Properties predicted by machine learning for possibly hypothetical materials (not simulated directly):

ML-r²SCAN+rVV10 gives amorphous Al54Ag40Na6 oxide (remark: a learned potential made the glass) a formation energy of -2.29 eV/atom. ML-hybrid DFT (HSE06) gives In2BiSe (R-3m) an estimated band gap of 0.00 eV. ML-r²SCAN+rVV10 predicts that a dilute substitutional O atom in C (#194) has a heat of solution from its element of 3.23 eV. ML-r²SCAN+rVV10 gives SnHg2S4 (#227) a formation energy of -0.25 eV/atom.